Pt6TiY (P4/mmm) by ML-r2SCAN meta-GGA → predicted band gap E_g 0.0 eV
Bi2Sr4Se (I-42d) by ML-DD-RSH-CAM with spin-orbit coupling → predicted band gap E_g 1.3 eV
Ge2C (P-3m1) by ML-r2SCAN meta-GGA → predicted band gap E_g 0.0 eV
amorphous silicon titanium aluminum oxynitride (Si0.84Ti0.11Al0.05O1.536N0.293) by ML-r2SCAN with HSE06's shift (remark: a learned potential made the glass; this method failed a lab check) → predicted Tauc gap 4.1 eV
Be2H15C12NO6 (P1) by ML-HSE06 hybrid DFT → predicted band gap E_g 4.5 eV
WLa6O12 (R32), (01-12) face by ML-r2SCAN meta-GGA → surface energy per unit area 0.9 J/m2
PtWTi4 (P-3m1) by ML-r2SCAN meta-GGA → ω_p 3.4 eV
HgZn4Se3S2 (C2/c), at 300 K by ML-r2SCAN meta-GGA → monoisotopic lattice thermal conductivity 2.3 W/(m K)
Ga3Ni2Fe (P4/mmm), neutral gallium vacancy, Ga-rich by ML-r2SCAN meta-GGA → formation enthalpy 0.8 eV
PSeO3 (P21/c) by ML-r2SCAN+rVV10 → effective mass of electrons 2.2 m0
CaSi on an amorphous ZrO2 substrate by ML-r2SCAN meta-GGA (remark: a learned potential made the glass) → ideal work of separation with unrelaxed surfaces 2.6 J/m2
In0.25Ga0.75As0.6875P0.3125–In0.125Al0.875As0.625Sb0.375 heterointerface on GaAs(001) by ML-HSE06 with spin–orbit coupling (remark: this method failed a lab check) → VBO (In0.25Ga0.75As0.6875P0.3125 relative to In0.125Al0.875As0.625Sb0.375) -0.3 eV